| compound | symmetry | case | theory | remark | ionization energy [eV] |
|---|---|---|---|---|---|
| Co2MnAs3O11 | P21/c | (001)-oriented surface, from the bulk band edges | ML-HSE06 hybrid DFT | - | 8.5 |
| ZrV2Bi2O10 | I-42d | (110) surface, from the bulk band edges | ML-HSE06 hybrid DFT | - | 8.0 |
| C13H11N3O3S | C2 | (111)-oriented surface, from the bulk band edges | ML-r2SCAN meta-GGA | - | 5.7 |
| samarium titanium oxide (SmTiO3) | Pnma | (010)-oriented surface, from the bulk band edges | ML-HSE06 hybrid DFT | 4f levels left out | 2.9 |
| GeSb4Te7 | P-3m1 | (21-32)-oriented surface, from the bulk band edges | ML-r2SCAN+rVV10 | - | 4.5 |
| indium hafnium oxide (In2HfO5) | P21/c | (11-2)-oriented surface, from the bulk band edges | ML-HSE06 hybrid DFT | - | 7.8 |
| Ca6O5Se | C2/m | (100)-oriented surface, from the bulk band edges | ML-HSE06 hybrid DFT | - | 4.6 |
| Al3Ba2BS8 | Pm | (10-3)-oriented surface, from the bulk band edges | ML-HSE06 hybrid DFT | - | 6.6 |
| barium lead oxide (Ba6PbO8) | Fm-3m | (211)-oriented surface, from the bulk band edges | ML-HSE06 hybrid DFT | - | 4.0 |
| Ag2GeSe2S | Cmc21 | (010)-oriented surface, from the bulk band edges | ML-HSE06 hybrid DFT | - | 6.0 |
| KMg6HO4Cl2·2H2O | P21/c | (100)-oriented surface, from the bulk band edges | ML-r2SCAN+rVV10 | - | 5.7 |
| TiAmO3Cl | C2/m | (001)-oriented surface, from the bulk band edges | ML-HSE06 hybrid DFT | - | 7.2 |